Machine-learning estimates, not calculations

Crystal, Symmetry, System, Functional, Migration barrier [eV]
SiC, F-43m, "Ti migration by the interstitial mechanism, 3C, charge +1", ML-predicted r2SCAN meta-GGA, 2.53